The numbers that follow are not calculations or measurements: all are machine-learned estimates of what the specified method would give. Some random noise has been added.

For reference, the estimated HSE06 pairing energy (isolated neutral defects minus neutral pair, positive if bound) for the first-neighbour pair formed by a single Zn interstitial and an extra Au atom between lattice sites in Ge is 1.60 eV.
Turning to the C interstitial bound to a vacancy whose nearest neighbours include three In in silicon, the estimated HSE06 interstitial trapping energy (energy before capture minus energy after, neutral charge states throughout) amounts to about 3.3 eV.
The short answer is that the estimated HSE06 neutral-pair binding energy (positive when the pair is more stable than its separate neutral parts) for a defect pair in SnO2 (P42/mnm) with C occupying one Sn site next to Mo substituting for Sn is 1.7 eV.
For a system consisting of the Au(001)/Li2SiO3(100) (lithium metasilicate structure) boundary decorated with an amount of F equivalent to 1.17 ML (remark: this method failed a lab check: a work of adhesion's change between two substrates), the estimated r2SCAN+rVV10 relaxed separation work is 0.5 J/m2.
Result for the nearest-neighbour pair of Te occupying one Se site and an extra Hf atom between lattice sites in bulk 2H-WSe2 (remark: all defects neutral), estimated HSE06 level, pairwise binding energy: about 0.22 eV.
The best-site segregation energy obtained with estimated r2SCAN for the Sb (arsenic type)/Si(001) interface with the Te-on-Si substitution (remark: an idealized interface) is -1.0 eV.
For the Ag(111)/PtCoO2(01-12) (delafossite structure) interface after the addition of 4.6 atoms of O per square nanometre (remark: this method has passed no lab check, and failed one on pairs that react), we find the estimated r2SCAN+rVV10 relaxed work of separation (impurity left on the energetically preferred surface) to be about 1.9 J/m2.
Method: estimated r2SCAN+rVV10; property: work of adhesion (energy per area to part the interface into relaxed surfaces, leaving the impurity where the energy is lower); structure: Al(001)/Ti-ended TiB2(0001) (aluminium diboride structure) with Cl at a dose of 1.1e15 cm^-2 between film and substrate (remark: this method has passed no lab check, and failed one on pairs that react); value: 0.5 J/m².
Result for an extra vanadium atom between lattice sites immediately neighbouring vanadium at an interstitial site in silicon, estimated HSE06 level, neutral binding energy (referenced to the two isolated neutral defects, positive if pairing is favoured): 1.33 eV.
The entry for a defect pair in Si (Fd-3m) with an interstitial Au atom next to Cl at an interstitial site records the estimated HSE06 neutral binding energy (referenced to the two isolated neutral defects, positive if pairing is favoured) as 1.2 eV.
Property: relaxed separation work (lower of the values for leaving the impurity on the film or on the substrate); system: AgMg(110) in contact with LaScO3(100) (orthorhombic perovskite structure) across an interface containing B at 5.5 atoms per nm² (remark: not checked against measurements); estimated r2SCAN value: 1.6 J/m².
The estimated HSE06 pairwise binding energy for one Zn atom in place of a host Si atom next to a single Li atom replacing Zr in zircon, ZrSiO4 (remark: all defects neutral) is -0.12 eV.
Checked the estimated r2SCAN+rVV10 work of separation for the Pt(001)-on-rock salt-type KCl(110) interface carrying S impurities at 2.9e14 cm⁻² (remark: this method failed a lab check: a work of adhesion's change between two substrates) and got about 0.4 J/m².
For MoSi2(001) (molybdenum disilicide structure) coated with Cu(001), with Cl at 7.8 atoms per nm² at the boundary (remark: this method has passed no lab check, and failed one on pairs that react), estimated r2SCAN+rVV10 gives the work of separation as 0.6 J/m².
System: the nearest-neighbour configuration of F at a site normally held by Si and the Hf interstitial in SiGe, ordered as zinc blende (the real alloy is random) (remark: all defects neutral); functional: estimated HSE06; binding energy: 2.7 eV.
For the Cd-on-Si substitution and substitutional In on the Si site side by side in SiGe, ordered as zinc blende (the real alloy is random), we find the estimated HSE06 binding energy (neutral pair relative to its separate neutral parts, positive if bound) to be 0.3 eV.
